Task: estimate the ML-r²SCAN+rVV10 with HSE06 band edges result for Pd(111) on top of tetragonal zirconia-structured HfO₂(101).
Answer: Schottky barrier to the conduction band 3.0 eV

Task: estimate the ML-r²SCAN result for monoclinic Sr₂WO₄ (C2/c).
Answer: bulk elastic modulus 123 GPa

Q: What does ML-r²SCAN give for Si(001) with a WRh₃ overlayer?
A: The interface energy is -0.8 J m-2.

Task: estimate the ML-r²SCAN result for the (101̄0) surface of hexagonal Zn₆CO (P6̄2m).
Answer: surface formation energy 0.6 J m-2

Task: estimate the ML-r²SCAN+rVV10 result for Fm3̄m ZrN(100)/P4/mmm NbRu(101) (remark: this method failed a lab check).
Answer: interfacial work of separation 3.0 J m-2

Task: estimate the ML-r²SCAN+rVV10 result for R3̄m Ti₈C₅(0001)/Fm3̄m LiI(100) (remark: this method failed a lab check).
Answer: interfacial work of separation 1.0 J m-2

Q: What does ML-r²SCAN with HSE06's shift give for amorphous As13In14Se66Te7 (remark: a learned potential made the glass; this method failed a lab check)?
A: The predicted band gap energy by the Tauc method is 1.2 eV.

Q: What does ML-r²SCAN give for monoclinic SrAg₂SiSe₂S₂ (C2)?
A: The predicted Eg is 0.8 eV.

Task: estimate the ML-HSE06 + SOC result for AlAs0.4375P0.5625/In0.8125Al0.1875As on GaAs(001) (remark: this method failed a lab check).
Answer: conduction band lineup (second layer measured from the first layer) -0.2 eV

Task: estimate the ML-HSE06 + SOC result for In₀.₈₇₅Ga₀.₁₂₅As/In₀.₁₂₅Al₀.₇₅Ga₀.₁₂₅Sb, strained to GaAs (001) (remark: this method failed a lab check).
Answer: conduction band lineup (second layer measured from the first layer) 0.6 eV

Q: What does ML-r²SCAN give for the (013) surface of orthorhombic Ag₂SiTeS₂ (Imm2)?
A: The surface formation energy is 0.3 J m-2.

Q: What does ML-r²SCAN give for the (112) surface of LiBaAl3N4 (P42/m)?
A: The surface formation energy is 1.3 J m-2.

Q: What does ML-r²SCAN+rVV10 with HSE06 band edges give for a Pb(111) contact to single-layer arsenene (remark: this method failed a lab check)?
A: The Schottky barrier to the conduction band is 0.6 eV.

Task: estimate the ML-r²SCAN+rVV10 result for rhombohedral Cs₂Na₂H₆WO₇ (R3̄).
Answer: hole mass 17 m₀

Task: estimate the ML-HSE06 + SOC result for Ge₀.₉₆₈₇₅Sn₀.₀₃₁₂₅/Si, strained to Ge (001) (remark: this method failed a lab check).
Answer: conduction band lineup (second layer measured from the first layer) -0.7 eV

Q: What does ML-HSE give for monoclinic SrYBS₄ (P2₁/m)?
A: The predicted Eg is 2.7 eV.

Q: What does ML-r²SCAN+rVV10 give for NaSe (Cmce) (temperature: 300)?
A: The average lattice thermal conductivity κL at 300 K without isotope scattering (Boltzmann transport equation, r2SCAN) is 1.2 W m-1 K-1.

Q: What does ML-r²SCAN+rVV10 give for amorphous Ni at 2.013 g/cm³ (remark: a learned potential made the glass)?
A: The modulus of elasticity is 135 GPa.

Q: What does ML-r²SCAN+rVV10 with HSE06 band edges give for monolayer GeS on ZrSiTe (remark: this method failed a lab check)?
A: The Schottky barrier to the conduction band is 1.7 eV.

Task: estimate the ML-r²SCAN+rVV10 result for the (010) surface of orthorhombic Er₂GaS (Cmcm).
Answer: E_vac − EF 2.9 eV

Q: What does ML-r²SCAN+rVV10 give for TiN(001) on top of AlF₃(112̄0) (remark: this method failed a lab check)?
A: The interfacial work of separation is 0.5 J m-2.

Q: What does ML-r²SCAN+rVV10 give for Fm3̄m LaN(100)/P3̄m1 La₂O₃(0001) (remark: this method failed a lab check)?
A: The interfacial work of separation is 1.0 J m-2.

Task: estimate the ML-r²SCAN+rVV10 result for a Ti₂CCl₂ contact to single-layer BiOCl.
Answer: work of separation without relaxation 0.2 J m-2

Q: What does ML-r²SCAN+rVV10 give for monolayer PtSe2 on TiN(110)?
A: The work of separation without relaxation is 1.7 J m-2.